Estimates for ideal, clean interfaces

ML-estimated r²SCAN+rVV10 gives orthorhombic V$_6$Si$_5$(110) grown on tetragonal SnO$_2$(101) (remark: this method failed a lab check: work of separation) a W$_{sep}$ of 2.95 J/m2.

ML-estimated r²SCAN+rVV10 gives the L12-ordered CuAu3(110)/cubic K2PtCl6(110) interface (remark: this method failed a lab check: work of separation) a W$_{sep}$ of 0.61 J/m2.

ML-estimated r²SCAN+rVV10 predicts that orthorhombic BaCeO$_3$(010) grown on orthorhombic PdS$_2$(001) has a W$_{sep}$ of 0.72 J/m2.

ML-estimated r²SCAN+rVV10 gives tetragonal V$_3$B$_2$(201) grown on cubic NaCl(100) (remark: this method failed a lab check: work of separation) a W$_{sep}$ of 0.57 J/m2.

ML-estimated r²SCAN+rVV10 gives cubic Na(100) grown on orthorhombic SrZrO$_3$(010) (remark: this method failed a lab check: work of separation) a W$_{sep}$ of 0.95 J/m2.

ML-estimated r²SCAN+rVV10 gives monoclinic TaTe$_2$(20$\bar{1}$) grown on hexagonal Hf$_5$Si$_3$(10$\bar{1}$1) a W$_{sep}$ of 1.6 J/m2.

ML-estimated r²SCAN+rVV10 predicts that rhombohedral KHoS$_2$(10$\bar{1}$1) grown on orthorhombic SnS(100) has a W$_{sep}$ of 0.32 J/m2.

ML-estimated r²SCAN+rVV10 gives rhombohedral KNdTe$_2$(10$\bar{1}$4) grown on tetragonal Ca$_4$Bi$_2$O(001) a W$_{sep}$ of 0.79 J/m2.

ML-estimated r²SCAN+rVV10 predicts that orthorhombic Ca$_2$Si(001) grown on rhombohedral KNdTe$_2$(0001) has a W$_{sep}$ of 0.63 J/m2.

ML-estimated r²SCAN+rVV10 predicts that hexagonal YSi$_2$(10$\bar{1}$1) grown on cubic NbO(100) has a W$_{sep}$ of 2.56 J/m2.

ML-estimated r²SCAN+rVV10 predicts that cubic NbO(100) grown on cubic CdS(110) (remark: this method failed a lab check: work of separation) has a W$_{sep}$ of 1.99 J/m2.

ML-estimated r²SCAN+rVV10 predicts that hexagonal GaN(10$\bar{1}$0) grown on cubic YPtSb(110) has a W$_{sep}$ of 1.43 J/m2.

ML-estimated r²SCAN+rVV10 predicts that cubic Ta(110) grown on tetragonal HfO$_2$(100) (remark: this method failed a lab check: work of separation) has a W$_{sep}$ of 2.1 J/m2.

ML-estimated r²SCAN+rVV10 predicts that monoclinic HgCdO$_2$(100) grown on orthorhombic Sc$_2$Te$_3$(001) has a W$_{sep}$ of 1.08 J/m2.

ML-estimated r²SCAN+rVV10 predicts that tetragonal V$_3$S(100) grown on orthorhombic PdSi(111) has a W$_{sep}$ of 3.04 J/m2.

ML-estimated r²SCAN+rVV10 predicts that P42/mnm MnO2(110) on P6222 CrSi2(10-10) has a W$_{sep}$ of 2.88 J/m2.